Estimates for ideal, clean interfaces

compound & theory & remark & work of separation [J/m²] \\
\hline
orthorhombic Ru$_4$Si$_3$(001)/cubic BaSnO$_3$(100) interface & estimated r2SCAN+rVV10 & this method failed a lab check: work of separation & 2.02 \\
δ-NbN(100)/tetragonal ZnP$_2$(001) interface & estimated r2SCAN+rVV10 & this method failed a lab check: work of separation & 1 \\
L12 ThRh$_3$(100)/L12 VIr$_3$(100) interface & estimated r2SCAN+rVV10 & - & 6.07 \\
cubic Rb$_2$O(111)/trigonal CaCd$_2$Sb$_2$(01$\bar{1}$1) interface & estimated r2SCAN+rVV10 & - & 0.32 \\
A15 Nb$_3$Te(110)/cubic Cs$_2$SnCl$_6$(100) interface & estimated r2SCAN+rVV10 & this method failed a lab check: work of separation & 0.59 \\
B2 TbMg(100)/cubic HoTl(110) interface & estimated r2SCAN+rVV10 & - & 2.27 \\
sodalite-type Ca$_4$Al$_6$O$_{13}$(100)/tetragonal Sr$_2$ZnN$_2$(001) interface & estimated r2SCAN+rVV10 & - & 1.46 \\
cubic LaRh$_2$(111)/cubic TbHg(110) interface & estimated r2SCAN+rVV10 & - & 2.53 \\
trigonal Zr$_5$Te$_6$(10$\bar{1}$1)/cubic ScPt$_3$(110) interface & estimated r2SCAN+rVV10 & - & 2.52 \\
Im-3m Fe(111) on Pm-3m MgPd(111) & estimated r2SCAN+rVV10 & - & 2.6 \\
hexagonal AlB$_2$(10$\bar{1}$2)/tetragonal Ni$_3$P(110) interface & estimated r2SCAN+rVV10 & - & 2.77 \\
cubic YSe(100)/hexagonal NbAu$_2$(10$\bar{1}$1) interface & estimated r2SCAN+rVV10 & - & 2 \\
F-43m BP(100) on P42/mnm ZnF2(110) & estimated r2SCAN+rVV10 & - & 1.23 \\
hexagonal WC(10$\bar{1}$0)/orthorhombic CaH$_2$(001) interface & estimated r2SCAN+rVV10 & this method failed a lab check: work of separation & 1.54 \\
hexagonal Ti(0001)/tetragonal Ta$_2$Si(112) interface & estimated r2SCAN+rVV10 & - & 4.83 \\
hexagonal MnBi(10$\bar{1}$0)/β-KBiS$_2$(10$\bar{1}$4) interface & estimated r2SCAN+rVV10 & this method failed a lab check: work of separation & 0.41 \\
CrB-type TaB(111)/orthorhombic PtGe(101) interface & estimated r2SCAN+rVV10 & - & 3.4 \\
Fd-3m LiGa(111) on P42/nmc ZrO2(101) & estimated r2SCAN+rVV10 & this method failed a lab check: work of separation & 0.84 \\
D03 Fe$_3$Al(100)/cubic BaO(100) interface & estimated r2SCAN+rVV10 & this method failed a lab check: work of separation & 1.49 \\
hexagonal Ru(0001)/orthorhombic Te$_2$SO$_7$(110) interface & estimated r2SCAN+rVV10 & this method failed a lab check: work of separation & 1.35 \\
Pm-3m SrTl(111) on Imm2 Cu2GeTe3(121) & estimated r2SCAN+rVV10 & - & 1.95 \\
Pnma CsPbBr3(010) on F-43m AlP(110) & estimated r2SCAN+rVV10 & - & 0.67 \\
Ni(001) coating on Sn-terminated SrSnO$_3$(010) & estimated r2SCAN+rVV10 & this method failed a lab check: a work of adhesion's change between two substrates & 2.3 \\
orthorhombic Y$_3$TaO$_7$(100)/half-Heusler NbFeSb(110) interface & estimated r2SCAN+rVV10 & - & 1.37 \\